Predictions of a model fitted to DFT for real and hypothetical materials

[ML-r²SCAN+rVV10] SbCaO2 (Pmmn), neutral Sb vacancy, Sb-rich: formation energy = 0.4 eV
[ML-r²SCAN+U] rhombohedral NdNiB₅O₁₀ (R3̄c), neutral nickel vacancy, Ni-rich conditions: formation energy = 6.1 eV
[ML-r²SCAN+rVV10] SrAgInSn2 (I4mm), neutral Sn vacancy, Sn-rich: formation energy = 0.6 eV
[ML-r2SCAN meta-GGA] orthorhombic Zr₂PtN (Cmcm), neutral nitrogen vacancy, N-rich conditions: formation energy = 3.9 eV
[ML-r2SCAN meta-GGA] monoclinic BiSbSeS₃ (C2/m), neutral selenium vacancy, Se-rich conditions: formation energy = 1.2 eV
[ML-r2SCAN meta-GGA] YMg (Pm-3m), neutral Mg vacancy, Mg-rich: formation energy = 1.5 eV
[ML-r2SCAN meta-GGA] rhombohedral AgNb₃₁O₄₈ (R3), neutral oxygen vacancy, O-rich conditions: formation energy = 4.9 eV
[ML-r2SCAN meta-GGA] hexagonal Cu₃Sc₉Si (P6₃/mmc), neutral scandium vacancy, Sc-rich conditions: formation energy = 1.5 eV
[ML-r²SCAN+rVV10] Y2Ag3GeTe6 (C2/m), neutral Y vacancy, Y-rich: formation energy = 5.4 eV
[ML-r2SCAN meta-GGA] Li2ZnPtO4 (Pc), neutral O vacancy, O-rich: formation energy = 2.6 eV
[ML-r2SCAN meta-GGA] monoclinic Th₂Fe₂Ge₂N (C2/m), neutral nitrogen vacancy, N-rich conditions: formation energy = 3.1 eV
[ML-r2SCAN meta-GGA] tetragonal FeNiRh₂ (P4/mmm), neutral iron vacancy, Fe-rich conditions: formation energy = 2.2 eV
[ML-r2SCAN meta-GGA] SrTiO3 (R-3), neutral O vacancy, O-rich: formation energy = 6.1 eV
[ML-r2SCAN meta-GGA] Co2HfO4 (Imma), neutral O vacancy, O-rich: formation energy = 5.2 eV
[ML-r2SCAN meta-GGA] hexagonal BaIn(BO₃)F₂ (P6₃/m), neutral oxygen vacancy, O-rich conditions: formation energy = 4.9 eV
[ML-r2SCAN meta-GGA] Y3Lu2Fe3O12 (Ia-3d), neutral Fe vacancy, Fe-rich: formation energy = 7.2 eV
[ML-r²SCAN+rVV10] rhombohedral Y₃AsTe₂ (R3̄m), neutral yttrium vacancy, Y-rich conditions: formation energy = 1.8 eV
[ML-r2SCAN meta-GGA] tetragonal Sc₂CoGaSe (P4/nmm), neutral selenium vacancy, Se-rich conditions: formation energy = 4.4 eV
[ML-r2SCAN meta-GGA] Mn3Rh4Zn (Pmmm), neutral Mn vacancy, Mn-rich: formation energy = 2.7 eV
[ML-DFT (PBEsol)] Zn2TiMoN4 (I4/mmm), neutral N vacancy, N-rich: formation energy = 0.5 eV
[ML-r²SCAN+rVV10] EuAgTe2 (P3m1), neutral Te vacancy, Te-rich: formation energy = 1.1 eV
[ML-r2SCAN meta-GGA] orthorhombic Sr₈Lu₂UAs₄O₂₄ (Cmcm), neutral arsenic vacancy, As-rich conditions: formation energy = 9.0 eV
[ML-r2SCAN meta-GGA] hexagonal CsHg₃ (P6₃/mmc), neutral cesium vacancy, Cs-rich conditions: formation energy = 1.7 eV
[ML-r2SCAN meta-GGA] Ba3Y2Ge3O12 (Ia-3d), neutral O vacancy, O-rich: formation energy = 4.4 eV
[ML-r2SCAN meta-GGA] tetragonal Cs₂Cu₂CrS₄ (P4₂/mcm), neutral sulfur vacancy, S-rich conditions: formation energy = 2.9 eV
[ML-r2SCAN meta-GGA] monoclinic Bi₁₄Mo₅O₃₆ (C2), neutral oxygen vacancy, O-rich conditions: formation energy = 3.2 eV
[ML-r2SCAN meta-GGA] Ca4Ga5As (Immm), neutral Ca vacancy, Ca-rich: formation energy = 2.5 eV
[ML-DFT-LDA] Mg2TaN3 (P21/c), neutral N vacancy, N-rich: formation energy = 3.6 eV
[ML-r2SCAN meta-GGA] Ti2VN3 (P63/mmc), neutral N vacancy, N-rich: formation energy = 2.6 eV
[ML-r2SCAN meta-GGA] trigonal Gd₂O₂S (GOS) (P3̄m1), neutral sulfur vacancy, S-rich conditions: formation energy = 5.3 eV
[ML-r2SCAN meta-GGA] tetragonal Hf₉S₂ (I4₁/amd), neutral hafnium vacancy, Hf-rich conditions: formation energy = 2.2 eV
[ML-r2SCAN meta-GGA] In8Ga40Ag7Au (Pmmm), neutral In vacancy, In-rich: formation energy = 0.3 eV